Values estimated by a neural network for real and hypothetical materials (not first-principles results).

[ML-r2SCAN meta-GGA] Y2ThCuNi5P6 (C2/m): G = 74 GPa
[ML-r2SCAN+rVV10] Sr2O3 (strontium oxide) (P21/c, monoclinic): G = 43.4 GPa
[ML-r2SCAN meta-GGA] Rb3CaZn2F9 (rubidium calcium zinc fluoride) (P-3m1, trigonal): G = 34.0 GPa
[ML-r2SCAN+rVV10] Cd2Be3Se4S (Cmc21): G = 33.1 GPa
[ML-r2SCAN meta-GGA] CuMg2InSe4 (copper magnesium indium selenide) (Pmn21, orthorhombic): G = 19.3 GPa
[ML-r2SCAN meta-GGA] Nd2Mo3O12 (Pbcn): G = 14.0 GPa
[ML-r2SCAN meta-GGA] intermetallic Ti3AgPt4 (Pmmm, orthorhombic): G = 77 GPa
[ML-r2SCAN meta-GGA] CaGa5CoTe4Au (Pm): G = 23.6 GPa